The following values are all machine-learning estimates of the named functional's results, rather than calculations or measurements. Some random noise has been added.

ML-predicted HSE06 neutral binding energy (referenced to the two isolated neutral defects, positive if pairing is favoured) for a complex of the Ga_Hf substitutional defect and a single Al interstitial at nearest-neighbour separation in hafnon, HfSiO4: 7.0 eV.
Applied to 4H-SiC with the H-on-C substitution sitting right next to one Pd atom in place of a host Si atom, ML-predicted HSE06 gives the defect-pair binding energy (all species neutral, positive for attraction) as 3.8 eV.
The pair binding energy (energy of the isolated neutral defects minus that of the neutral pair) obtained with ML-predicted HSE06 for Sb on the Te sublattice paired with an extra Nb atom on the monolayer at nearest-neighbour distance in monolayer MoTe2 is about 0.3 eV.
With ML-predicted HSE06, the binding energy (cost of moving the two defects far apart, all species neutral) for the C interstitial with interstitial Cl as its nearest neighbour in Cu2O is about 2.56 eV.
Our ML-predicted HSE06 estimate of the pair stabilization energy (energy saved by combining two neutral defects into a neutral complex) for the Pd interstitial and Sb occupying one Te site on neighbouring sites in zinc-blende ZnTe is 1.5 eV.
